compound & method & remark & result \\
\hline
InSb/Al₀.₂₅Ga₀.₇₅As₀.₁₂₅Sb₀.₈₇₅ (substrate: GaSb(001)) & ML-HSE06 + SOC & this method failed a lab check & valence band offset ΔE_v (positive if lower in Al₀.₂₅Ga₀.₇₅As₀.₁₂₅Sb₀.₈₇₅) 0.45 eV \\
AlAs₁₋ₓSbₓ (x = 0.125)/AlAs₁₋ₓSbₓ (x = 0.0625) (substrate: InP(001)) & ML-HSE06 + SOC & this method failed a lab check & valence band offset ΔE_v (positive if lower in AlAs₀.₉₃₇₅Sb₀.₀₆₂₅) 0.06 eV \\
In₀.₁₂₅Ga₀.₈₇₅As₀.₆₂₅Sb₀.₃₇₅/In₀.₉₃₇₅Al₀.₀₆₂₅P₀.₆₂₅Sb₀.₃₇₅ (substrate: GaAs(001)) & ML-HSE06 + SOC & this method failed a lab check & valence band offset ΔE_v (positive if lower in In₀.₉₃₇₅Al₀.₀₆₂₅P₀.₆₂₅Sb₀.₃₇₅) -0.01 eV \\
GaAs/Hg₀.₀₆₂₅Mg₀.₉₃₇₅S₀.₀₆₂₅Se₀.₉₃₇₅ (substrate: GaAs(110)) & ML-HSE06 + SOC & this method failed a lab check & valence band offset ΔE_v (positive if lower in Hg₀.₀₆₂₅Mg₀.₉₃₇₅S₀.₀₆₂₅Se₀.₉₃₇₅) 1.54 eV \\
AlAs₁₋ₓPₓ (x = 0.5625)/ZnₓMg₁₋ₓSe (x = 0.75) (substrate: GaP(001)) & ML-HSE06 + SOC & this method failed a lab check & valence band offset ΔE_v (positive if lower in Zn₀.₇₅Mg₀.₂₅Se) 0.31 eV \\
GaP0.9375Sb0.0625/In0.3125Al0.6875P on GaAs0.875P0.125(001) & ML-HSE06 + SOC & this method failed a lab check & valence band offset ΔE_v (positive if lower in In₀.₃₁₂₅Al₀.₆₈₇₅P) 0.64 eV \\
InₓGa₁₋ₓAs (x = 0.25)/InₓGa₁₋ₓP (x = 0.875) (substrate: GaSb(001)) & ML-HSE06 + SOC & this method failed a lab check & valence band offset ΔE_v (positive if lower in In₀.₈₇₅Ga₀.₁₂₅P) 0.43 eV \\
Ge/Hg₀.₃₁₂₅Cd₀.₆₈₇₅S₀.₃₁₂₅Se₀.₆₈₇₅ (substrate: InAs(001)) & ML-HSE06 + SOC & this method failed a lab check & valence band offset ΔE_v (positive if lower in Hg₀.₃₁₂₅Cd₀.₆₈₇₅S₀.₃₁₂₅Se₀.₆₈₇₅) 1.29 eV \\
InₓGa₁₋ₓAs (x = 0.4375)/AlSb (substrate: AlAs₀.₁₂₅Sb₀.₈₇₅(110)) & ML-HSE06 + SOC & this method failed a lab check & valence band offset ΔE_v (positive if lower in AlSb) -0.08 eV \\
GaAs/ZnS₀.₂₅Se₀.₅₆₂₅Te₀.₁₈₇₅ (substrate: GaP₀.₉₃₇₅Sb₀.₀₆₂₅(110)) & ML-HSE06 + SOC & this method failed a lab check & valence band offset ΔE_v (positive if lower in ZnS₀.₂₅Se₀.₅₆₂₅Te₀.₁₈₇₅) 0.73 eV \\
In0.75Al0.25P/In0.375Al0.625As0.75P0.25 on InP(001) & ML-HSE06 + SOC & this method failed a lab check & valence band offset ΔE_v (positive if lower in In₀.₃₇₅Al₀.₆₂₅As₀.₇₅P₀.₂₅) -0.17 eV \\
In₀.₅₆₂₅Al₀.₃₁₂₅Ga₀.₁₂₅As/HgₓZn₁₋ₓSe (x = 0.3125) (substrate: GaSb(001)) & ML-HSE06 + SOC & this method failed a lab check & valence band offset ΔE_v (positive if lower in Hg₀.₃₁₂₅Zn₀.₆₈₇₅Se) 0.32 eV \\
Ge/In₀.₄₃₇₅Al₀.₅₆₂₅As₀.₃₇₅P₀.₆₂₅ (substrate: Ge(001)) & ML-HSE06 + SOC & this method failed a lab check & valence band offset ΔE_v (positive if lower in In₀.₄₃₇₅Al₀.₅₆₂₅As₀.₃₇₅P₀.₆₂₅) 1.09 eV \\
Si0.21875Ge0.78125/Al0.8125Ga0.1875As0.75Sb0.25 on Si0.5Ge0.5(001) & ML-HSE06 + SOC & this method failed a lab check & valence band offset ΔE_v (positive if lower in Al₀.₈₁₂₅Ga₀.₁₈₇₅As₀.₇₅Sb₀.₂₅) 0.40 eV \\
InAs₁₋ₓPₓ (x = 0.25)/Zn₀.₃₇₅Mg₀.₆₂₅Se₀.₈₇₅Te₀.₁₂₅ (substrate: InP(001)) & ML-HSE06 + SOC & this method failed a lab check & valence band offset ΔE_v (positive if lower in Zn₀.₃₇₅Mg₀.₆₂₅Se₀.₈₇₅Te₀.₁₂₅) 1.12 eV \\
AlAs₁₋ₓSbₓ (x = 0.5625)/In₀.₅₆₂₅Ga₀.₄₃₇₅As₀.₅Sb₀.₅ (substrate: GaSb(110)) & ML-HSE06 + SOC & this method failed a lab check & valence band offset ΔE_v (positive if lower in In₀.₅₆₂₅Ga₀.₄₃₇₅As₀.₅Sb₀.₅) -0.33 eV \\
AlAs₁₋ₓPₓ (x = 0.625)/GaAs (substrate: InP(110)) & ML-HSE06 + SOC & this method failed a lab check & valence band offset ΔE_v (positive if lower in GaAs) -0.69 eV \\
InₓAl₁₋ₓAs (x = 0.5625)/InP (substrate: InAs₀.₃₇₅P₀.₆₂₅(001)) & ML-HSE06 + SOC & this method failed a lab check & valence band offset ΔE_v (positive if lower in InP) 0.18 eV \\
In0.1875Al0.125Ga0.6875As/CdS0.4375Se0.1875Te0.375 on ZnTe(001) & ML-HSE06 + SOC & this method failed a lab check & valence band offset ΔE_v (positive if lower in CdS₀.₄₃₇₅Se₀.₁₈₇₅Te₀.₃₇₅) 0.60 eV \\
AlₓGa₁₋ₓP (x = 0.375)/GaAs₁₋ₓPₓ (x = 0.375) (substrate: Ge₀.₉Sn₀.₁(001)) & ML-HSE06 + SOC & this method failed a lab check & valence band offset ΔE_v (positive if lower in GaAs₀.₆₂₅P₀.₃₇₅) -0.37 eV \\
HgₓZn₁₋ₓSe (x = 0.125)/In₀.₉₃₇₅Ga₀.₀₆₂₅As₀.₅P₀.₅ (substrate: GaAs₀.₄₃₇₅Sb₀.₅₆₂₅(110)) & ML-HSE06 + SOC & this method failed a lab check & valence band offset ΔE_v (positive if lower in In₀.₉₃₇₅Ga₀.₀₆₂₅As₀.₅P₀.₅) -0.52 eV \\
InSb/AlAs0.75Sb0.25 on InAs(001) & ML-HSE06 + SOC & this method failed a lab check & valence band offset ΔE_v (positive if lower in AlAs₀.₇₅Sb₀.₂₅) 0.96 eV \\
InₓGa₁₋ₓAs (x = 0.5625)/Si₁₋ₓGeₓ (x = 0.6875) (substrate: Ge(110)) & ML-HSE06 + SOC & this method failed a lab check & valence band offset ΔE_v (positive if lower in Si₀.₃₁₂₅Ge₀.₆₈₇₅) -0.08 eV \\
InₓGa₁₋ₓAs (x = 0.8125)/AlAs₁₋ₓSbₓ (x = 0.3125) (substrate: In₀.₂₅Al₀.₇₅As(001)) & ML-HSE06 + SOC & this method failed a lab check & valence band offset ΔE_v (positive if lower in AlAs₀.₆₈₇₅Sb₀.₃₁₂₅) 0.25 eV \\